Estimated by a model fitted to DFT

Crystal; Space group; Case; Functional; Remark; Result
wurtzite ZnO; -; Cr interstitial in the first coordination shell of Li on the Zn sublattice; ML-predicted HSE06; shallow levels aren't counted; +2/+1 charge-state transition energy above the VBM 1.17 eV
ZrSiO4; I41/amd; complex of La substituting for Zr and an extra, interstitial K atom; ML-estimated HSE06; shallow levels aren't counted; ε(+1/0) − E_V 0.25 eV
3C-SiC; -; interstitial lithium beside zirconium in place of one carbon atom; estimated HSE06; -; binding energy (attraction positive) for Zr_C(+2) + Li_i(+1) → Zr_C–Li_i(+3) -0.16 eV
bulk hexagonal BN; -; one Cu atom in an interstitial position immediately neighbouring Nb at a site normally held by B; ML-predicted HSE06; shallow levels aren't counted; ε(+3/+2) − E_V 0.94 eV
monoclinic ZrO2; -; Ga_Zr-Fe_i pair; surrogate HSE06; -; binding energy of the pair in charge state -3 0.53 eV
anatase TiO2; -; Zn_Ti-V_Ti complex; ML-HSE06; -; binding energy (positive if they attract) (Fermi level at the conduction band's bottom) -0.49 eV
InGaZnO4; P2/m; Ti on the In site next to a vacancy on the O site, an ordered alloy; estimated HSE06; -; binding energy of the neutral pair -0.25 eV
bixbyite In2O3; -; calcium atom occupying an indium site next to tungsten in place of one indium atom; ML-estimated HSE06; -; binding energy (positive if they attract) (Fermi level at the conduction band's bottom) 1.35 eV
monoclinic HfO2; P21/c; 1NN complex of one As atom in place of a host Hf atom with Mn on the Hf sublattice; ML-predicted HSE06; shallow levels aren't counted; transition level below conduction band (-3/-4) 0.46 eV
beta-Ga2O3; C2/m; Cr_i-Fe_i complex; surrogate HSE06; -; binding energy (positive if they attract) (Cr_i(+1) + Fe_i(0) → Cr_i–Fe_i(+1)) 0.39 eV
diamond cubic Si; Fd-3m; nearest-neighbour configuration of Cu at an interstitial site and N at an interstitial site; ML-HSE06; shallow levels aren't counted; +1/0 thermodynamic level (from VBM) 0.14 eV
wurtzite GaN; -; hafnium substituting for gallium paired with a vacancy on the gallium site; ML-estimated HSE06; -; binding energy (attraction positive) for Hf_Ga(+1) + v_Ga(-2) → Hf_Ga–v_Ga(-1) 1.49 eV
Ge; Fd-3m; diffusing Cr interstitials [+2], diamond-cubic; ML-estimated r2SCAN; -; activation energy for migration 0.56 eV
wurtzite AlN; -; single Be atom replacing Al directly beside Sn on the Al sublattice; estimated HSE06; -; energy released by the reaction Be_Al(-1) + Sn_Al(-1) → Be_Al–Sn_Al(-2) -0.17 eV
CuAu-I ordered InGaAs2; P-4m2; one Si atom in place of a host In atom paired with the Ta-on-Ga substitution at nearest-neighbour distance, an ordered alloy; surrogate HSE06; -; neutral complex dissociation energy 0.07 eV
zinc-blende GaP; -; Ru_i in charge state +2; estimated HSE06; -; migration barrier 1.39 eV